Machine-learning estimates, not calculations

formula & symmetry & system & method & result \\
\hline
wurtzite GaN & - & nearest-neighbor pair of Y in place of one Ga atom and Cl substituting for N & surrogate HSE06 & complex binding energy for total charge +2 0.13 eV \\
HfO2 & Pca21 & nearest-neighbour pair of substitutional Ta on the Hf site and interstitial K & ML-estimated HSE06 & binding energy in the neutral charge state 1.17 eV \\